# Surrogate-model predictions for real and hypothetical materials (not first-principles results)

[ML-r²SCAN+rVV10] P63/mmc Na3P(0001) on I41/amd NbBO4(100) (remark: this method failed a lab check): work of separation = 0.69 J/m²
[ML-r²SCAN+rVV10] P-4m2 InGaSb2(100) [zincblende (110)] on P4/mmm FePt(001) (remark: this method failed a lab check): work of separation = 2.46 J/m²
[ML-r²SCAN+rVV10] ScAl3C3(0001) covered by PtCoO2(01-12) (remark: this method failed a lab check): work of separation = 1.94 J/m²
[ML-r²SCAN+rVV10] P63/mmc LiO(11-20) on Pm-3m YMg(110) (remark: this method failed a lab check): work of separation = 6.08 J/m²
[ML-r²SCAN+rVV10] Fm-3m KF(100) on Fm-3m TiN(100) (remark: this method failed a lab check): work of separation = 0.52 J/m²
[ML-r²SCAN+rVV10] YPtSb(110) covered by IrO2(101), lattice match 2 (remark: this method failed a lab check): work of separation = 2.39 J/m²
[ML-r²SCAN+rVV10] Im-3m Na(100) on P63mc CdBr2(0001) [4H polytype] (remark: this method failed a lab check): work of separation = 0.36 J/m²
[ML-r²SCAN+rVV10] Sr3P2O8(0001) covered by Ti(0001) (remark: this method failed a lab check): work of separation = 0.92 J/m²
[ML-r²SCAN+rVV10] I4/mcm Hf2Ge(101) on R-3m B13C2(01-12), fit 3 (remark: this method failed a lab check): work of separation = 4.01 J/m²
[ML-r²SCAN+rVV10] Sr3Ti2O7(001) covered by TiSi2(010) [Cmcm] (remark: this method failed a lab check): work of separation = 1.39 J/m²
[ML-r²SCAN+rVV10] InGaAs2(100) [zincblende (110)] covered by SiO2(101) [P4_32_12], lattice match 2 (remark: this method failed a lab check): work of separation = 1.47 J/m²
[ML-r²SCAN+rVV10] P4/mmm NbIr(110) on R-3m NaInS2(10-14) (remark: this method failed a lab check): work of separation = 2.17 J/m²
[ML-r²SCAN+rVV10] MgO(100) covered by InBi(102) (remark: this method failed a lab check): work of separation = 0.36 J/m²
[ML-r²SCAN+rVV10] SrBi2O4(100) covered by LiCl(100) (remark: this method failed a lab check): work of separation = 0.26 J/m²
[ML-r²SCAN+rVV10] Ba2SnO4(001) covered by Ca2GeO4(100) (remark: this method failed a lab check): work of separation = 1.17 J/m²
[ML-r²SCAN+rVV10] cubic C(111) covered by CsF(100), lattice match 4 (remark: this method failed a lab check): work of separation = 0.42 J/m²
[ML-r²SCAN+rVV10] Cs2PbCl6(111) covered by PbI2(0001) [4H polytype] (remark: this method failed a lab check): work of separation = 0.18 J/m²
[ML-r²SCAN+rVV10] Fm-3m AgCl(111) on R-3c Al2O3(01-12) (remark: this method failed a lab check): work of separation = 0.87 J/m²
[ML-r²SCAN+rVV10] BeO(11-20) covered by CuAlS2(101) (remark: this method failed a lab check): work of separation = 0.48 J/m²
[ML-r²SCAN+rVV10] P63/mmc Sr(0001) on P3121 GeO2(10-10) (remark: this method failed a lab check): work of separation = 3.55 J/m²
[ML-r²SCAN+rVV10] Ba2CaWO6(101) covered by Mo2C(010) (remark: this method failed a lab check): work of separation = 1.66 J/m²
[ML-r²SCAN+rVV10] BaWO4(101) covered by Ag(111) (remark: this method failed a lab check): work of separation = 0.41 J/m²
[ML-r²SCAN+rVV10] P-6m2 MoP(10-11) on Pm-3m BaSnO3(110) (remark: this method failed a lab check): work of separation = 1.99 J/m²
[ML-r²SCAN+rVV10] IrP3(100) covered by ZrTe(10-10) (remark: this method failed a lab check): work of separation = 0.72 J/m²
[ML-r²SCAN+rVV10] Ge(100) covered by RuAl(110), lattice match 4 (remark: this method failed a lab check): work of separation = 2.86 J/m²
[ML-r²SCAN+rVV10] Ga2AsP(001) [zincblende (100)] covered by Ca2Si(100) (remark: this method failed a lab check): work of separation = 1.70 J/m²
[ML-r²SCAN+rVV10] TiO2(101) [P4_2/mnm] covered by V2GaC(0001) (remark: this method failed a lab check): work of separation = 3.25 J/m²
[ML-r²SCAN+rVV10] ZrSi2(021) covered by TiN(100) (remark: this method failed a lab check): work of separation = 1.35 J/m²
[ML-r²SCAN+rVV10] KH(110) covered by Na(110), lattice match 4 (remark: this method failed a lab check): work of separation = 0.28 J/m²
[ML-r²SCAN+rVV10] BaSnO3(110) covered by Bi2Te3(0001) (remark: this method failed a lab check): work of separation = 0.37 J/m²
[ML-r²SCAN+rVV10] La2BiO2(103) covered by Cu2SnTe3(010) (remark: this method failed a lab check): work of separation = 0.65 J/m²
[ML-r²SCAN+rVV10] YOF(0001) covered by Ti(10-10) (remark: this method failed a lab check): work of separation = 0.96 J/m²